ML-DFT (r2SCAN) predicts that La₁₂Y₁₀ScAu (space group P2/m) has a bulk modulus K of 31 GPa.
ML-r2SCAN with hybrid band edges predicts that amorphous Hf0.5Ge0.5O1.71N0.19 on Ga2AsSb (remark: a learned potential made the glass; this method failed a lab check) has a conduction-band offset ΔE_c (barrier for electrons) of 1.9 eV.
ML-r2SCAN+rVV10 gives Zr₃Ru₄Se (space group Im-3m) a bulk modulus K of 200 GPa.
ML-DFT (r2SCAN) gives CdCa2Y6O12 (space group P-6) an ε_∞ of 4.0.
ML-DFT (r2SCAN) gives MgZn₂MoN₄ (space group I-42m) (remark: without LO-TO splitting) a highest-frequency Γ mode without LO–TO splitting of 839 1/cm.
ML-r2SCAN+U predicts that FrAcMnWO₆ (space group P2₁) has an E_f of -2.6 eV atom⁻¹.
ML-DFT (r2SCAN) gives Y₅NbSe₄ (space group P2₁/m) a bulk modulus K of 74 GPa.
ML-DFT (r2SCAN) gives the (010) surface of Na2Li2BP2S7 (space group C2/m) an E_vac − E_VBM of 5.5 eV.